Q: What does ML-r2SCAN give for SnRh₃Mg₂ (space group R-3m, No. 166)?
A: The compression modulus is 137 GPa.

Task: estimate the ML-r2SCAN result for CrGa₇GePd₁₇ (space group Cm, No. 8).
Answer: compression modulus 160 GPa